| Formula | Space group | Case | Method | Remark | Result |
|---|---|---|---|---|---|
| SrGa2O4 | P21/c | - | ML-r2SCANh | - | high-frequency dielectric constant 3.0 |
| amorphous Si0.6Dy0.4O1.54N0.17 on Ge | - | - | ML-r2SCAN with hybrid band edges | a learned potential made the glass; this method failed a lab check; 4f levels left out | conduction band offset (CBO, barrier for electrons) 3.4 eV |
| TiMoGe4 | P6222 | - | ML-DFT-r2SCAN | - | plasma frequency ω_p 2.9 eV |
| ThTe2I2 (2L) | - | - | ML-r2SCAN+rVV10 | this method failed a lab check | reversible work of separation per unit interface area 0.21 J m-2 |
| amorphous silicon magnesium strontium oxide (Mg/(Si+Mg+Sr) = 0.24, Sr/(Si+Mg+Sr) = 0.19) | - | - | ML-DFT-r2SCAN | a learned potential made the glass | estimated bandgap with tail states 4.4 eV |
| La2In4GaSiAu3 | Pmm2 | - | ML-DFT-HSE06 | - | estimated energy gap 0.0 eV |
| amorphous germanium titanium yttrium oxide (Ti/(Ge+Ti+Y) = 0.16, Y/(Ge+Ti+Y) = 0.05) | - | - | ML-r2SCAN+rVV10 | a learned potential made the glass | energy of formation -2.0 eV per atom |
| LaOS | Cmce | N-on-O substitution | ML-DFT-HSE06 | further charges may be stable | (0/-1) thermodynamic transition level above the valence band edge 0.2 eV |
| ordered MoSe1.5S0.5 | P-6m2 | - | ML-r2SCAN+rVV10 | - | α_V/3 at 300 K 8 ppm/°C |
| KTaO3(110) (cubic perovskite type) with a Ni(001) overlayer | - | - | ML-r2SCAN+rVV10 with HSE06 band edges | - | n-type Schottky barrier -0.2 eV |
| Ca9LaYO12 | Pm | - | ML-DFT-HSE06 | without LO-TO splitting | maximum zone-center phonon frequency (no LO-TO splitting) 547 cm-1 |
| amorphous Ga44Ge10Te33Ag13 | - | - | ML-r2SCAN+rVV10 | a learned potential made the glass | energy of formation -0.1 eV per atom |
| InxGa1−xAs (x = 0.875)–In0.375Al0.625As0.5625P0.4375 heterointerface (substrate: Al0.3125Ga0.6875As0.75Sb0.25(001)) | - | - | ML-HSE06 + SOC | this method failed a lab check | barrier height for electrons going from In0.875Ga0.125As to In0.375Al0.625As0.5625P0.4375 0.9 eV |
| amorphous AlHfSiON (20.7 at.% Al, 9.9 at.% Hf, 9.2 at.% Si, 42.1 at.% O and 18.1 at.% N) | - | - | ML-r2SCAN with HSE06's shift | a learned potential made the glass; this method failed a lab check | estimated Tauc gap 4.5 eV |
| VB(111) (CrB type) with a Rh(111) overlayer | - | - | ML-r2SCAN+rVV10 | this method failed a lab check | interfacial cleavage energy 5.3 J m-2 |
| Y3Ga5O12 | Ia-3d | Ni on Ga's site | an ML model of the study of a defect (r2SCAN, against HSE06's band edges) | further charges may be stable | E_form (mid-gap Fermi level, growth conditions favoring the defect) 0.4 eV |
| AgAl3As2Se2 | P-4m2 | V on Al's site | ML-r2SCAN with HSE06 band edges | further charges may be stable | (+1/0) thermodynamic transition level above the valence band edge 0.3 eV |
| HgZn2Te2S | Cmc21 | S vacancy | an ML model of the study of a defect (r2SCAN, against HSE06's band edges) | further charges may be stable | E_form (mid-gap Fermi level, growth conditions favoring the defect) 1.3 eV |
| Ca0.5Pb0.5HfO3/BiSc0.25In0.75O3 on GdScO3(001) | - | - | an ML model of a dielectric-dependent hybrid + SOC | this method failed a lab check | barrier height for holes going from Ca0.5Pb0.5HfO3 to BiSc0.25In0.75O3 0.2 eV |
| amorphous Ge–Si–Te–S (23 at.% Ge, 8 at.% Si, 46 at.% Te and 23 at.% S) | - | - | ML-r2SCAN+D3 | a learned potential made the glass | estimated gap without tail states 1.2 eV |
| amorphous Si64Sc30Ti6 oxynitride with 38% N | - | - | ML-DFT-HSE06 | a learned potential made the glass | estimated bandgap with tail states 3.6 eV |
| CsTaW6S14 | P-6 | - | ML-GW (G0W0@r2SCAN) | - | estimated energy gap 2.3 eV |
| SrHf4Te8 | I4/m | - | ML-r2SCAN+rVV10 | - | modulus of rigidity 20 GPa |
| (210) Ta2N3 surface | Pnma | - | ML-DFT-PBEsol | - | surface energy σ 1.9 J m-2 |